Estimated by a model fitted to DFT

estimated HSE06 run on diamond, Pt on the C sublattice in the first coordination shell of a single Al atom replacing C finished: binding energy (positive if they attract) (between neutral defects) = 2.86 eV
ML-estimated HSE06 run on 4H-SiC, Al on the C sublattice next to Se occupying one Si site finished: complex binding energy for total charge +1 = 2.28 eV
surrogate HSE06 run on β-Si3N4, C at a site normally held by Si immediately neighbouring the As_Si substitutional defect finished: binding energy for As_Si(-1) + C_Si(0) → As_Si–C_Si(-1) = 0.99 eV
surrogate HSE06 run on zinc-blende GaSb in F-43m, Be on Ga's site next to Ca on Ga's site finished: binding energy (positive if they attract) (Be_Ga(-1) + Ca_Ga(-1) + h⁺ → Be_Ga–Ca_Ga(-1)) = 0.07 eV